Machine-learning estimates, not calculations

{"compound": "SiC (silicon carbide)", "space_group": "P6_3mc, hexagonal", "system": "diffusion of the Ta_{Si}-Vac_{Si} complex, 4H, q=-2", "method": "estimated HSE", "migration barrier [eV]": 3.48}
{"compound": "HfO2 (hafnium oxide)", "space_group": "Pca2_1, orthorhombic", "system": "diffusion of the P_{O}-Vac_{O} complex, polar orthorhombic, q=-1", "method": "ML-r²SCAN", "migration barrier [eV]": 2.82}
{"compound": "GeO2 (germanium dioxide)", "space_group": "P3_121, trigonal", "system": "interstitial Te (Te_{i}) diffusion, α-quartz, q=+2", "method": "estimated r²SCAN", "migration barrier [eV]": 0.92}
{"compound": "SnO2 (tin dioxide)", "space_group": "P4_2/mnm, tetragonal", "system": "interstitial Re (Re_{i}) diffusion, rutile, q=+5", "method": "ML-predicted r²SCAN", "migration barrier [eV]": 1.55}
{"compound": "Al2O3 (alumina)", "space_group": "C2/m, monoclinic", "system": "interstitial F (F_{i}) diffusion, θ-phase, q=+1", "method": "estimated r²SCAN", "migration barrier [eV]": 1.29}
{"compound": "YF3", "space_group": "Pnma", "system": "Ge migration by the interstitial mechanism, orthorhombic, charge -2", "method": "estimated HSE", "migration barrier [eV]": 0.98}
{"compound": "ZnSe (zinc selenide)", "space_group": "F-43m, cubic", "system": "interstitial Au (Au_{i}) diffusion, zinc-blende, q=+1", "method": "ML-estimated r²SCAN", "migration barrier [eV]": 0.45}
{"compound": "ZnS (zinc sulfide)", "space_group": "F-43m, cubic", "system": "interstitial Nb (Nb_{i}) diffusion, zinc-blende, q=+4", "method": "ML-estimated HSE", "migration barrier [eV]": 1.7}
{"compound": "C (carbon)", "space_group": "Fd-3m, cubic", "system": "interstitial Ag (Ag_{i}) diffusion, diamond-cubic, q=0", "method": "surrogate r²SCAN", "migration barrier [eV]": 3.64}
{"compound": "YOF", "space_group": "R-3m", "system": "vanadium migration by the interstitial mechanism, rhombohedral, charge +3", "method": "surrogate r²SCAN", "migration barrier [eV]": 1.92}
{"compound": "CdTe (cadmium telluride)", "space_group": "F-43m, cubic", "system": "interstitial In (In_{i}) diffusion, zinc-blende, q=+3", "method": "ML-estimated HSE", "migration barrier [eV]": 1.04}
{"compound": "HfZrO4 (HZO)", "space_group": "Pc, monoclinic", "system": "interstitial Se (Se_{i}) diffusion, ordered ferroelectric, q=+4", "method": "estimated r²SCAN", "migration barrier [eV]": 1.99}
{"compound": "CaF2 (calcium fluoride)", "space_group": "Fm-3m, cubic", "system": "diffusion of the N_{F}-Vac_{F} complex, fluorite-type, q=-1", "method": "surrogate r²SCAN", "migration barrier [eV]": 1.41}
{"compound": "GaAs (gallium arsenide)", "space_group": "F-43m, cubic", "system": "interstitial Be (Be_{i}) diffusion, zinc-blende, q=0", "method": "surrogate HSE", "migration barrier [eV]": 0.86}
{"compound": "GaN (gallium nitride)", "space_group": "P6_3mc, hexagonal", "system": "diffusion of the Ni_{Ga}-Vac_{Ga} complex, wurtzite, q=-4", "method": "ML-estimated r²SCAN", "migration barrier [eV]": 2}
{"compound": "MgO (magnesium oxide)", "space_group": "Fm-3m, cubic", "system": "interstitial Fe (Fe_{i}) diffusion, rock-salt, q=+1", "method": "ML-predicted r²SCAN", "migration barrier [eV]": 0.35}
{"compound": "In2O3", "space_group": "Ia-3", "system": "I migration by the interstitial mechanism, bixbyite, charge +3", "method": "ML-predicted r²SCAN", "migration barrier [eV]": 1.53}
{"compound": "Ga2O3 (gallium oxide)", "space_group": "C2/m, monoclinic", "system": "interstitial vanadium diffusion, β-phase, q=+1", "method": "ML-predicted r²SCAN", "migration barrier [eV]": 0.72}
{"compound": "SnO (tin monoxide)", "space_group": "P4/nmm, tetragonal", "system": "interstitial I (I_{i}) diffusion, tetragonal, q=-1", "method": "estimated HSE", "migration barrier [eV]": 0.33}
{"compound": "Ag (silver)", "space_group": "Fm-3m, cubic", "system": "interstitial He (He_{i}) diffusion, fcc", "method": "ML-r²SCAN", "migration barrier [eV]": 0.18}
{"compound": "LaAlO3 (lanthanum aluminate)", "space_group": "R-3c, rhombohedral", "system": "interstitial Ba (Ba_{i}) diffusion, rhombohedral, q=+2", "method": "ML-estimated HSE", "migration barrier [eV]": 1.69}
{"compound": "GaP (gallium phosphide)", "space_group": "F-43m, cubic", "system": "interstitial Hf (Hf_{i}) diffusion, zinc-blende, q=0", "method": "ML-predicted r²SCAN", "migration barrier [eV]": 1.6}
{"compound": "Si2N2O (disilicon dinitride oxide)", "space_group": "Cmc2_1, orthorhombic", "system": "interstitial I (I_{i}) diffusion, orthorhombic, q=+3", "method": "ML-r²SCAN", "migration barrier [eV]": 1.06}